{"compound": "β-Ga2O3/β-(AlxGa1−x)2O3 (x = 0.625) interface, strained to β-Ga2O3 (001)", "method": "an ML model of a dielectric-dependent hybrid + SOC", "remark": "this method failed a lab check", "conduction band discontinuity ΔE_c (positive if higher in β-Al1.25Ga0.75O3) [eV]": 1.09}
{"compound": "β-Al0.5In0.25Ga1.25O3/β-AlxIn1−xGaO3 (x = 0.75) interface, strained to β-Al0.5In0.25Ga1.25O3 (010)", "method": "an ML model of a dielectric-dependent hybrid + SOC", "remark": "this method failed a lab check", "conduction band discontinuity ΔE_c (positive if higher in β-Al0.75In0.25GaO3) [eV]": 0.29}
{"compound": "BaxPb1−xHfO3 (x = 0.5)/BaHfxSn1−xO3 (x = 0.5) interface, strained to SrZrO3 (001)", "method": "an ML model of a dielectric-dependent hybrid + SOC", "remark": "this method failed a lab check", "conduction band discontinuity ΔE_c (positive if higher in BaHf0.5Sn0.5O3) [eV]": 1.60}
{"compound": "LaLuO3/LaSc0.25Lu0.75O3 on KNbO3(001)", "method": "an ML model of a dielectric-dependent hybrid + SOC", "remark": "this method failed a lab check", "conduction band discontinuity ΔE_c (positive if higher in LaSc0.25Lu0.75O3) [eV]": -0.14}
{"compound": "β-Al1.25In0.5Ga0.25O3/β-Sc1.25In0.75O3 on β-In0.25Ga1.75O3(−201)", "method": "an ML model of a dielectric-dependent hybrid + SOC", "remark": "this method failed a lab check", "conduction band discontinuity ΔE_c (positive if higher in β-Sc1.25In0.75O3) [eV]": 0.29}
{"compound": "K0.5Na0.5Ta0.5Nb0.5O3/LaGaxSc1−xO3 (x = 0.75) interface, strained to PrScO3 (001)", "method": "an ML model of a dielectric-dependent hybrid + SOC", "remark": "this method failed a lab check", "conduction band discontinuity ΔE_c (positive if higher in LaGa0.75Sc0.25O3) [eV]": 2.87}
{"compound": "Sr0.5Pb0.5Sn0.5Ti0.5O3/KxNa1−xTaO3 (x = 0.5) interface, strained to LaScO3 (001)", "method": "an ML model of a dielectric-dependent hybrid + SOC", "remark": "this method failed a lab check", "conduction band discontinuity ΔE_c (positive if higher in K0.5Na0.5TaO3) [eV]": -0.72}
{"compound": "β-ScGaO3/β-(AlxGa1−x)2O3 (x = 0.625) interface, strained to β-Al0.75Ga1.25O3 (010)", "method": "an ML model of a dielectric-dependent hybrid + SOC", "remark": "this method failed a lab check", "conduction band discontinuity ΔE_c (positive if higher in β-Al1.25Ga0.75O3) [eV]": 0.20}
{"compound": "LaGaxY1−xO3 (x = 0.25)/BaHfxSn1−xO3 (x = 0.5) interface, strained to SrZr0.5Hf0.5O3 (001)", "method": "an ML model of a dielectric-dependent hybrid + SOC", "remark": "this method failed a lab check", "conduction band discontinuity ΔE_c (positive if higher in BaHf0.5Sn0.5O3) [eV]": -0.18}
{"compound": "Sr0.5Pb0.5Zr0.25Ti0.75O3/SrxPb1−xTiO3 (x = 0.5) interface, strained to PbTiO3 (001)", "method": "an ML model of a dielectric-dependent hybrid + SOC", "remark": "this method failed a lab check", "conduction band discontinuity ΔE_c (positive if higher in Sr0.5Pb0.5TiO3) [eV]": 0.01}
{"compound": "KxAg1−xNbO3 (x = 0.5)/potassium tantalate interface, strained to KTa0.25Sb0.75O3 (001)", "method": "an ML model of a dielectric-dependent hybrid + SOC", "remark": "this method failed a lab check", "conduction band discontinuity ΔE_c (positive if higher in KTaO3) [eV]": 0.60}
{"compound": "barium titanate/LaAlxLu1−xO3 (x = 0.5) interface, strained to SrTiO3 (001)", "method": "an ML model of a dielectric-dependent hybrid + SOC", "remark": "this method failed a lab check", "conduction band discontinuity ΔE_c (positive if higher in LaAl0.5Lu0.5O3) [eV]": 3.35}
{"compound": "BaSnxGe1−xO3 (x = 0.5)/SrHfxTi1−xO3 (x = 0.5) interface, strained to GdScO3 (001)", "method": "an ML model of a dielectric-dependent hybrid + SOC", "remark": "this method failed a lab check", "conduction band discontinuity ΔE_c (positive if higher in SrHf0.5Ti0.5O3) [eV]": 2.70}
{"compound": "bismuth scandate/potassium niobate interface, strained to Ba0.5Ca0.5HfO3 (001)", "method": "an ML model of a dielectric-dependent hybrid + SOC", "remark": "this method failed a lab check", "conduction band discontinuity ΔE_c (positive if higher in KNbO3) [eV]": -1.05}
{"compound": "β-AlxIn1−xGaO3 (x = 0.75)/β-AlxIn1−xGaO3 (x = 0.5) interface, strained to β-Ga2O3 (001)", "method": "an ML model of a dielectric-dependent hybrid + SOC", "remark": "this method failed a lab check", "conduction band discontinuity ΔE_c (positive if higher in β-Al0.5In0.5GaO3) [eV]": -0.47}
{"compound": "β-(InxGa1−x)2O3 (x = 0.125)/β-AlGaO3 interface, strained to β-Al1.25In0.25Ga0.5O3 (001)", "method": "an ML model of a dielectric-dependent hybrid + SOC", "remark": "this method failed a lab check", "conduction band discontinuity ΔE_c (positive if higher in β-AlGaO3) [eV]": 1.15}